Within ML-HSE06, the (023) facet of cesium yttrium cadmium sulfide (CsYCdS3) in Cmcm (from the bulk band edges) is found to have an ionisation energy of 5.59 eV.

silver aluminum sulfide (AgAlS2) in R3c was studied in ML-r2SCAN (remark: without LO-TO splitting), where its ω_max(Γ) equals 457 1/cm.